Estimates, from a fitted model

ML-estimated highest phonon frequency ω_max [cm⁻¹]:
CaIr0.58Pt0.42O3: 680
Si3Os3O19: 1100
Mg4PO5: 850
TlGe3SbO9: 930
INdS: 270
Tl4CrF6: 450
MoPtO4: 840
P2Se2O9: 1100